Surrogate-model predictions for known or invented materials (not simulated directly).

When Ba2Ge4AgGa3 [P-4m2] is calculated with ML-DFT (r2SCAN), the interband ε2 (0.75 eV) is 27.2. When trigonal Bi4K6N12Se9 [P-3, no. 147] is calculated with ML-r2SCAN+rVV10, the Poisson ratio is 0.262. When La5Zn4In [P4/mmm] is calculated with ML-DFT (r2SCAN), the resistivity times mean free path is 17.1 ×10⁻¹⁶ Ω m². We ran ML-DFT (r2SCAN) on Sc6MnAl2Cd5Rh3 [P-3m1] and found that its interband ε2 (2 eV) is 16.0. We ran ML-r2SCAN+rVV10 on orthorhombic BaCdMgP2 [Cmc2_1, no. 36] (at 300 K) and found that its isochoric heat capacity is 1.52 MJ/(m³ K). When the HoHg(100) (Pm-3m)/lanthanum phosphide (100) (Fm-3m) interface, fit 2 is calculated with ML-r2SCAN+rVV10, the shortest distance across is 2.74 Å. We ran ML-DFT (r2SCAN) on orthorhombic V6O13 (hexavanadium tridecaoxide) [Fmmm, no. 69] and found that its lead of parallel spins over the best other order is 1 meV per magnetic atom. When the cadmium(0001) (P6_3/mmc)/Na3AgO2(001) (Ibam) interface is calculated with ML-r2SCAN+rVV10, the interface dipole is 2.34 eV. We ran ML-DFT (r2SCAN) on tetragonal InIrLa2N [P4/mmm, no. 123] and found that its absorption of a small sphere in water (700 to 1350 nm) is 5.75 μm²/μm³. We ran ML-r2SCAN+rVV10 on tetragonal Bi3SbSe2 [I4/mmm, no. 139] and found that its reflectance (dip in reflectance) is 69.3 %. We ran ML-DFT (r2SCAN) on orthorhombic BaNiSr [Pmm2, no. 25] and found that its interband ε2 (1.5 eV) is 15.3. When BaYAgSe2S [Cmcm] is calculated with ML-r2SCAN+rVV10, the Debye temperature is 266 K. When the (110) surface of VCuFeAl [F-43m] is calculated with ML-DFT (r2SCAN), the tensile surface stress averaged over directions is 1.68 N/m. When monoclinic Al5GaTi6 [P2/m, no. 10] is calculated with ML-DFT (r2SCAN), the interband ε2 (1 eV) is 24.9. We ran ML-DFT (r2SCAN) on trigonal CaGa2Mg3Pt7RuTi6 [P-3m1, no. 164] and found that its Curie Weiss temperature is 58 K. When monoclinic Lu5O2Se5 [C2/m, no. 12] is calculated with ML-r2SCAN+rVV10, the net moment is 0.000 μB/atom. When triclinic As3Cr2CuO12 [P-1, no. 2] is calculated with ML-r2SCAN+U, the mean phonon frequency is 415 cm-1. We ran ML-DFT (r2SCAN) on tetragonal LaZn3Zr2 [P4/mmm, no. 123] and found that its elastic constant (C11) is 110 GPa. We ran ML-r2SCAN+rVV10 with HSE06 band edges on Zn at the Cd position in cubic Ac2CdSe4 [Fd-3m, no. 227] (remark: further charges may be stable) and found that its transition level below conduction band (+1/0) is 1.63 eV. We ran ML-DFT (r2SCAN) on rhombohedral Co10Ir3Pd3 [R-3, no. 148] and found that its absorption of a small sphere in water (400 to 700 nm) is 11.9 μm²/μm³. We ran ML-r2SCAN with spin–orbit coupling on C6H14ClPO [I-4] and found that its r2SCAN gap with the coupling is 5.40 eV. We ran ML-DFT (r2SCAN) on Na3HgF6 [R3] and found that its states at Fermi level is 0.73 per eV per atom. We ran ML-DFT (r2SCAN) on orthorhombic AgF3 (silver trifluoride) [Pmmn, no. 59] and found that its vibrational free energy (1000 K) is -329 meV/atom. We ran ML-r2SCAN with spin–orbit coupling on orthorhombic BrCl4Na [Ama2, no. 40] and found that its conduction spin splitting is 10.9 meV.